Calculated results with some random noise added

ferroelectric orthorhombic HfO2, Si on Hf's site next to a vacancy of Hf; approximate HSE06 (remark: the host may rearrange around Si_Hf–v_Hf(0); v_Hf(0) can rearrange into a lower defect; the host may rearrange around v_Hf(0); v_Hf can rearrange into a lower defect); energy released by the reaction Si_Hf(0) + v_Hf(0) → Si_Hf–v_Hf(0) 1.42 eV
monoclinic ZrO2 (P21/c), Ca_Zr-Ti_Zr complex; approximate HSE06; binding energy (positive if they attract) (Ca_Zr(-2) + Ti_Zr(-1) → Ca_Zr–Ti_Zr(-3)) -0.01 eV